Within ML-r2SCAN+rVV10 with HSE06 band edges, interstitial H in MgCdZr2As4 in I-4 (remark: further charges may be stable) is found to have an E_CBM - E(+1/0) of 0.1 eV.
A native Se interstitial in Mg16SeS15 in I-43m was studied in ML-r2SCAN with HSE06 band edges (remark: further charges may be stable), where its E_CBM - E(+1/0) equals 3.4 eV.
Within ML-r2SCAN+rVV10 with HSE06 band edges, a Cu dopant on a Mg site in ZnMg3Se4 in P-43m (remark: further charges may be stable) is found to have an E_CBM - E(+1/0) of 3.0 eV.
In vacancy in InP in F-43m was studied in ML-r2SCAN+rVV10 with HSE06 band edges (remark: further charges may be stable), where its E_CBM - E(+1/0) equals 0.4 eV.
An O dopant on a P site in Ga4As3P in P-43m was studied in ML-r2SCAN+rVV10 with HSE06 band edges (remark: further charges may be stable), where its E_CBM - E(+1/0) equals 0.7 eV.
Within ML-r2SCAN with HSE06 band edges, a F vacancy in Pt4La4Na5O16F in I-4 (remark: further charges may be stable) is found to have an E_CBM - E(+1/0) of 1.4 eV.
Cl on S's site in SrMg2S3 in P-3m1 was studied in ML-r2SCAN with HSE06 band edges (remark: further charges may be stable), where its E_CBM - E(+1/0) equals 0.0 eV.
An Y dopant on a Cd site in CdAg2SiSe4 in I-42m was studied in ML-r2SCAN+rVV10 with HSE06 band edges (remark: further charges may be stable), where its E_CBM - E(+1/0) equals 0.0 eV.
A S antisite on the As site in Ga2NaAsS2 in I-4m2 was studied in ML-hybrid DFT (HSE06) (remark: further charges may be stable), where its E_CBM - E(+1/0) equals 0.0 eV.
Within ML-DD-RSH-CAM, a H interstitial in Ba3SbN in P6_3/mmc (remark: further charges may be stable) is found to have an E_CBM - E(+1/0) of 0.0 eV.
A Si dopant on an Al site in Al3ScC3 in P6_3/mmc was studied in ML-DD-RSH-CAM (remark: further charges may be stable), where its E_CBM - E(+1/0) equals 0.0 eV.
A Sr vacancy in Ga4Sr3O9 in P-1 was studied in ML-r2SCAN with HSE06 band edges (remark: further charges may be stable), where its E_CBM - E(+1/0) equals 3.8 eV.
An Al dopant on a Hg site in HgCd4S5 in I-4 was studied in ML-r2SCAN with HSE06 band edges (remark: further charges may be stable), where its E_CBM - E(+1/0) equals 0.0 eV.
A Li interstitial in rock salt KH was studied in ML-hybrid DFT (HSE06) (remark: further charges may be stable), where its E_CBM - E(+1/0) equals 0.1 eV.
A native Cu interstitial in WCu2O4 in I-42m was studied in ML-r2SCAN+rVV10 with HSE06 band edges (remark: further charges may be stable), where its E_CBM - E(+1/0) equals 0.8 eV.
Interstitial P in Ga4SbPN2 in P1 was studied in ML-hybrid DFT (HSE06) (remark: further charges may be stable), where its E_CBM - E(+1/0) equals 0.7 eV.
Within ML-r2SCAN+rVV10 with HSE06 band edges, a Pb dopant on a Tl site in HfTl2Se3 in P2_1/m (remark: further charges may be stable) is found to have an E_CBM - E(+1/0) of 0.0 eV.
Within ML-r2SCAN with HSE06 band edges, La on N's site in CaDy2CBr3N5 in P-1 (remark: further charges may be stable; 4f levels left out) is found to have an E_CBM - E(+1/0) of 1.4 eV.
Within ML-hybrid DFT (HSE06), an As vacancy in CuC2As3 in Cmcm (remark: further charges may be stable) is found to have an E_CBM - E(+1/0) of 1.1 eV.
A N dopant on an O site in FrSbP2O8 in P-3 was studied in ML-DD-RSH-CAM (remark: further charges may be stable), where its E_CBM - E(+1/0) equals 5.3 eV.
Mg on Li's site in LiBeP in P4/nmm was studied in ML-hybrid DFT (HSE06) (remark: further charges may be stable), where its E_CBM - E(+1/0) equals 0.0 eV.
Within ML-DD-RSH-CAM, a Sb dopant on a Se site in Ge4Se9 in Pca2_1 (remark: further charges may be stable) is found to have an E_CBM - E(+1/0) of 1.7 eV.
Within ML-r2SCAN with HSE06 band edges, a Mg vacancy in V2MgCs2BaO8 in P-3 (remark: further charges may be stable) is found to have an E_CBM - E(+1/0) of 4.5 eV.
Within ML-hybrid DFT (HSE06), a Sr dopant on a Ca site in NiCaO2 in Cmcm (remark: further charges may be stable) is found to have an E_CBM - E(+1/0) of 2.9 eV.
A Si dopant on a Ga site in Al3GaP4 in P-43m was studied in ML-r2SCAN with HSE06 band edges (remark: further charges may be stable), where its E_CBM - E(+1/0) equals 0.1 eV.
Within ML-DD-RSH-CAM, an Y vacancy in C12H12CdCl2Y2O2 in P-1 (remark: further charges may be stable) is found to have an E_CBM - E(+1/0) of 3.8 eV.
Within ML-r2SCAN with HSE06 band edges, a native N interstitial in PdMgN2 in Pmc2_1 (remark: further charges may be stable) is found to have an E_CBM - E(+1/0) of 0.9 eV.
Within ML-hybrid DFT (HSE06), a H interstitial in SrO2 in C2/c (remark: further charges may be stable) is found to have an E_CBM - E(+1/0) of 4.1 eV.
Within ML-hybrid DFT (HSE06), Be on Se's site in MgBe3Se4 in P-43m (remark: further charges may be stable) is found to have an E_CBM - E(+1/0) of 1.4 eV.
Within ML-r2SCAN with HSE06 band edges, a Na dopant on a Zn site in Ga2ZnSiAs4 in I-42m (remark: further charges may be stable) is found to have an E_CBM - E(+1/0) of 1.7 eV.
An O vacancy in ErCO in P-31m was studied in ML-DD-RSH-CAM (remark: further charges may be stable; 4f levels left out), where its E_CBM - E(+1/0) equals 1.4 eV.
Within ML-r2SCAN with HSE06 band edges, a F dopant on a S site in Zn3SeS2 in Immm (remark: further charges may be stable) is found to have an E_CBM - E(+1/0) of 0.0 eV.